| crystal | space group | case | method | remark | result |
|---|---|---|---|---|---|
| In2Te3 | Imm2 | Tb on In's site, in the growth that favours it most | ML-r2SCAN with HSE06 band edges | further charges may be stable | formation energy (E_F = E_g/2) 1.1 eV |
| GdZr6WO16 | No. 119 | - | ML-r²SCAN | without LO-TO splitting | highest optical phonon frequency at Γ 786 cm⁻¹ |
| CdIn2GeAs4 | I-42m | Mg on In's site | ML-r2SCAN+rVV10 with HSE06 band edges | further charges may be stable | acceptor level (0/-) above E_v 0.0 eV |
| 1L ZrS2/TaN (110) interface | - | - | ML-r2SCAN+rVV10 with HSE06 band edges | this method failed a lab check | n-SBH 0.4 eV |